Estimates from a network trained on simulations for possibly hypothetical materials:

According to ML-DFT-r2SCAN, ThTa2WO4 (thorium tantalum tungsten oxide) (space group P2/m, no. 10) has an imaginary dielectric function ε2 (interband only) at 0.75 eV of 9.